Machine-learning estimates, not calculations

ML-r²SCAN+rVV10 gives P6_3/mmc AlTi4N3 (0001)/R-3m NaRhO2 (10-14) (remark: this method failed a lab check: work of separation) a work of separation per unit area of 4.14 J m⁻².
ML-r²SCAN+rVV10 gives Im-3m Cr (111)/R-3m RbSmO2 (0001) (remark: this method failed a lab check: work of separation) a work of separation per unit area of 0.37 J m⁻².
ML-r²SCAN+rVV10 predicts that Cmcm Fe3Al2Si4 (010)/Fm-3m Ir (111) has a work of separation per unit area of 4.43 J m⁻².
ML-r²SCAN+rVV10 gives Pnma ZrGe (001)/Pm-3m NbRh3 (110) a work of separation per unit area of 3.69 J m⁻².
ML-r²SCAN+rVV10 predicts that Fd-3m LuIr2 (100)/Cmcm ScSi (111) has a work of separation per unit area of 3.64 J m⁻².
ML-r²SCAN+rVV10 predicts that Ibam V6Si5 (010)/P6_3/mmc Hf (10-11) has a work of separation per unit area of 4.32 J m⁻².
ML-r²SCAN+rVV10 gives P6/mmm TiB2 (10-11)/Cmcm CaTi2O4 (010) a work of separation per unit area of 2.12 J m⁻².
ML-r²SCAN+rVV10 gives Fd-3m NdPt2 (110)/Cmcm YGe (010) a work of separation per unit area of 2.91 J m⁻².
ML-r²SCAN+rVV10 gives Pm-3m LuPd (100)/Fm-3m Mg2Sn (111) (remark: this method failed a lab check: work of separation) a work of separation per unit area of 1.73 J m⁻².
ML-r²SCAN+rVV10 gives Fddd TiGe2 (001)/P6_3/mmc La (0001) a work of separation per unit area of 2.46 J m⁻².
ML-r²SCAN+rVV10 gives P6_3/mmc Zr2InN (0001)/P-3m1 PtTe2 (0001) a work of separation per unit area of 2.39 J m⁻².
ML-r²SCAN+rVV10 gives P-62m Pd2Ge(10-10) on Fm-3m HoS(100) a work of separation per unit area of 1.92 J m⁻².